Machine-learning estimates for real and hypothetical materials (not calculations):

According to ML-r2SCAN+rVV10 with HSE06 band edges, a hexagonal Ti2AlN (0001) contact to orthorhombic Si2CN4 (100) (remark: this method failed a lab check) has a Φ_Bn of 2.63 eV.